Surrogate-model predictions for materials that may not exist:

We ran ML-r2SCAN on CaCoSn2 (No. 63) and found that its elastic shear modulus is 39.3 GPa.

When C7H6PbF3N2O2 (No. 2) is calculated with ML-r2SCAN+rVV10, the electron band mass is 5.8 m0.

We ran ML-r2SCAN on the V_{Ir}^{×} defect in Nb2W3Ir (No. 123) (Ir-rich) and found that its energy of formation is 3.02 eV.

We ran ML-r2SCAN+rVV10 on niobium nitride (100)/monolayer bismuth telluride and found that its unrelaxed W_sep is 1.02 J m-2.